Surrogate-model predictions

4H-SiC, substitutional Fe on the C site directly beside Sn at a site normally held by Si
functional: surrogate HSE06
defect-pair binding energy for Fe_C(+2) + Sn_Si(0) → Fe_C–Sn_Si(+2): 0.33 eV

HfO2 (Pca21), single S atom replacing O adjacent to a single C interstitial
functional: ML-estimated HSE06
binding energy (positive if they attract) (S_O(-2) + C_i(-2) → S_O–C_i(-4)): 0.55 eV